Surrogate-model predictions (not calculations).

We ran ML-r2SCAN+rVV10 on a bilayer of CaPS$_3$ (remark: this method failed a lab check) and found that its work of separation is 0.20 J m-2.

We ran ML-r2SCAN+rVV10 on a bilayer of NiBr$_2$ (remark: this method failed a lab check) and found that its work of separation is 0.22 J m-2.

We ran ML-r2SCAN+rVV10 on bilayer HfGeTe4 (remark: this method failed a lab check) and found that its work of separation is 0.35 J m-2.

We ran ML-r2SCAN+rVV10 on a bilayer of Pr$_2$Te$_2$Se (remark: this method failed a lab check) and found that its work of separation is 0.29 J m-2.

We ran ML-r2SCAN+rVV10 on a bilayer of Ag$_2$WSe$_4$ (remark: this method failed a lab check) and found that its work of separation is 0.27 J m-2.

When bilayer VSe3 is calculated with ML-r2SCAN+rVV10 (remark: this method failed a lab check), the work of separation is 0.37 J m-2.

When bilayer RbCSeO3F3 is calculated with ML-r2SCAN+rVV10 (remark: this method failed a lab check), the work of separation is 0.16 J m-2.

When bilayer VP2 (group 160) is calculated with ML-r2SCAN+rVV10 (remark: this method failed a lab check), the work of separation is 0.45 J m-2.